Rough figures, taken from calculations and perturbed at random

According to approximate HSE06, Mg replacing Al paired with an interstitial H atom in rhombohedral perovskite LaAlO<sub>3</sub> has a binding energy E<sub>b</sub> (positive if bound) for Mg<sub>Al</sub><sup>+1</sup> + H<sub>i</sub><sup>+1</sup> -> (Mg<sub>Al</sub>-H<sub>i</sub>)<sup>+2</sup> of -0.13 eV.

At the approximate HSE06 level, Hf on Y's site next to Si on Y's site in cubic Y2O3 (Ia-3) shows a binding energy E<sub>b</sub> (positive if bound) for Hf<sub>Y</sub><sup>0</sup> + Si<sub>Y</sub><sup>-1</sup> -> (Hf<sub>Y</sub>-Si<sub>Y</sub>)<sup>-1</sup> of 0.84 eV.

According to approximate HSE06, Si replacing Ga paired with a Zn antisite on the Ga site in InGaZnO<sub>4</sub> (P2/m) (alloy with ordered site occupancy) has a binding energy E<sub>b</sub> (positive if bound) for Si<sub>Ga</sub><sup>+1</sup> + Zn<sub>Ga</sub><sup>0</sup> -> (Si<sub>Ga</sub>-Zn<sub>Ga</sub>)<sup>+1</sup> of 0.17 eV.

At the approximate HSE06 level, O replacing N paired with a N self-interstitial in AlN (remark: O_N–N_i(+3) is lower with its parts further apart; the host may rearrange around O_N–N_i(+3)) shows a binding energy E<sub>b</sub> (positive if bound) for O<sub>N</sub><sup>+1</sup> + N<sub>i</sub><sup>+2</sup> -> (O<sub>N</sub>-N<sub>i</sub>)<sup>+3</sup> of -1.61 eV.

According to approximate HSE06, B on Si's site next to Sn on Si's site in alpha-quartz SiO2 (P3221) (remark: the host may rearrange around B_Si–Sn_Si(-3); B_Si–Sn_Si(-3) may not be converged) has a binding energy E<sub>b</sub> (positive if bound) for Fermi energy at the conduction band edge of 0.44 eV.

At the approximate HSE06 level, Y replacing Al paired with an O vacancy defect in alpha-Al<sub>2</sub>O<sub>3</sub> (R-3c) shows a binding energy E<sub>b</sub> (positive if bound) for Y<sub>Al</sub><sup>0</sup> + Vac<sub>O</sub><sup>+2</sup> -> (Y<sub>Al</sub>-Vac<sub>O</sub>)<sup>+2</sup> of 0.7 eV.

According to approximate HSE06, Al replacing Ga paired with C replacing N in GaN has a binding energy E<sub>b</sub> (positive if bound) for Al<sub>Ga</sub><sup>0</sup> + C<sub>N</sub><sup>-1</sup> -> (Al<sub>Ga</sub>-C<sub>N</sub>)<sup>-1</sup> of 0.01 eV.

At the approximate HSE06 level, Ge replacing In paired with Zr replacing In in bixbyite In<sub>2</sub>O<sub>3</sub> (Ia-3) shows a binding energy E<sub>b</sub> (positive if bound) for Ge<sub>In</sub><sup>+1</sup> + Zr<sub>In</sub><sup>+1</sup> -> (Ge<sub>In</sub>-Zr<sub>In</sub>)<sup>+2</sup> of -0.36 eV.

At the approximate HSE06 level, C replacing O paired with W replacing Hf in HfZrO<sub>4</sub> (Pc) (alloy with ordered site occupancy) (remark: the host may rearrange around C_O–W_Hf(+6); C_O–W_Hf(+6) may not be converged; the host may rearrange around C_O(+4)) shows a binding energy E<sub>b</sub> (positive if bound) for C<sub>O</sub><sup>+4</sup> + W<sub>Hf</sub><sup>+2</sup> -> (C<sub>O</sub>-W<sub>Hf</sub>)<sup>+6</sup> of 0.27 eV.

At the approximate HSE06 level, F replacing O paired with an O vacancy defect in A-La<sub>2</sub>O<sub>3</sub> shows a binding energy E<sub>b</sub> (positive if bound) for F<sub>O</sub><sup>-1</sup> + Vac<sub>O</sub><sup>-2</sup> -> (F<sub>O</sub>-Vac<sub>O</sub>)<sup>-3</sup> of 0.38 eV.

At the approximate HSE06 level, a Si antisite on the N site paired with an interstitial O atom in beta-Si<sub>3</sub>N<sub>4</sub> (remark: Si_N–O_i can rearrange into a lower defect; the host may rearrange around O_i(-2)) shows a binding energy E<sub>b</sub> (positive if bound) for Si<sub>N</sub><sup>+1</sup> + O<sub>i</sub><sup>-2</sup> -> (Si<sub>N</sub>-O<sub>i</sub>)<sup>-1</sup> of 3.42 eV.

At the approximate HSE06 level, Si replacing Hf paired with Ti replacing Hf in monoclinic HfO<sub>2</sub> shows a binding energy E<sub>b</sub> (positive if bound) for Si<sub>Hf</sub><sup>0</sup> + Ti<sub>Hf</sub><sup>-1</sup> -> (Si<sub>Hf</sub>-Ti<sub>Hf</sub>)<sup>-1</sup> of 0.25 eV.

According to approximate HSE06, O replacing S paired with O replacing S in molybdenite (MoS<sub>2</sub>) (P6<sub>3</sub>/mmc) has a binding energy E<sub>b</sub> (positive if bound) for neutral defects of -0.08 eV.

At the approximate HSE06 level, As replacing Si paired with Mg replacing Si in 4H-SiC shows a binding energy E<sub>b</sub> (positive if bound) for As<sub>Si</sub><sup>+1</sup> + Mg<sub>Si</sub><sup>-1</sup> -> (As<sub>Si</sub>-Mg<sub>Si</sub>)<sup>0</sup> of 0.35 eV.

According to approximate HSE06, C replacing Si paired with Ga replacing Si in zinc-blende SiGe (alloy with ordered site occupancy) (remark: C_Si–Ga_Si(-1) can rearrange into a lower defect; C_Si(0) can rearrange into a lower defect) has a binding energy E<sub>b</sub> (positive if bound) for C<sub>Si</sub><sup>0</sup> + Ga<sub>Si</sub><sup>-1</sup> -> (C<sub>Si</sub>-Ga<sub>Si</sub>)<sup>-1</sup> of -0.23 eV.

According to approximate HSE06, F replacing O paired with F replacing O in bixbyite Sc<sub>2</sub>O<sub>3</sub> has a binding energy E<sub>b</sub> (positive if bound) for F<sub>O</sub><sup>-1</sup> + F<sub>O</sub><sup>0</sup> -> (F<sub>O</sub>-F<sub>O</sub>)<sup>-1</sup> of 0.37 eV.

At the approximate HSE06 level, Li on Be's site next to a vacancy of O in wurtzite BeO (P63mc) (remark: some electrons of Li_Be–v_O(-4) may be the host's own; Li_Be–v_O(-4) has rearranged away from the named sites; Li_Be–v_O(-4) may not be converged; v_O(-3) has rearranged away from the named sites) shows a binding energy E<sub>b</sub> (positive if bound) for Li<sub>Be</sub><sup>-1</sup> + Vac<sub>O</sub><sup>-3</sup> -> (Li<sub>Be</sub>-Vac<sub>O</sub>)<sup>-4</sup> of -1.28 eV.

At the approximate HSE06 level, a Sb substitutional paired with an interstitial C atom in Si shows a binding energy E<sub>b</sub> (positive if bound) for Sb<sub>Si</sub><sup>+1</sup> + C<sub>i</sub><sup>-1</sup> + e⁻ -> (Sb<sub>Si</sub>-C<sub>i</sub>)<sup>-1</sup> of 0.69 eV.

According to approximate HSE06, Ti replacing Zr paired with Y replacing Zr in m-ZrO<sub>2</sub> has a binding energy E<sub>b</sub> (positive if bound) for Fermi energy at mid-gap of 0.39 eV.

At the approximate HSE06 level, F replacing O paired with F replacing O in zircon-type ZrSiO<sub>4</sub> shows a binding energy E<sub>b</sub> (positive if bound) for F<sub>O</sub><sup>+1</sup> + F<sub>O</sub><sup>+1</sup> -> (F<sub>O</sub>-F<sub>O</sub>)<sup>+2</sup> of -0.03 eV.

According to approximate HSE06, Sb replacing Sn paired with Sb replacing Sn in rutile SnO<sub>2</sub> (P4<sub>2</sub>/mnm) has a binding energy E<sub>b</sub> (positive if bound) for Sb<sub>Sn</sub><sup>+1</sup> + Sb<sub>Sn</sub><sup>+1</sup> -> (Sb<sub>Sn</sub>-Sb<sub>Sn</sub>)<sup>+2</sup> of 0.17 eV.

According to approximate HSE06, a Mg substitutional paired with a single vacancy in diamond (C) (remark: Mg_C–v_C(-3) may not be converged) has a binding energy E<sub>b</sub> (positive if bound) for Mg<sub>C</sub><sup>-2</sup> + Vac<sub>C</sub><sup>-1</sup> -> (Mg<sub>C</sub>-Vac<sub>C</sub>)<sup>-3</sup> of 6.68 eV.

According to approximate HSE06, B on Mg's site next to a vacancy of Mg in MgO (Fm-3m) has a binding energy E<sub>b</sub> (positive if bound) for Fermi energy at the valence band edge of 0.64 eV.

According to approximate HSE06, Al replacing Zn paired with Cu replacing Zn in ZnO has a binding energy E<sub>b</sub> (positive if bound) for Fermi energy at mid-gap of 0.14 eV.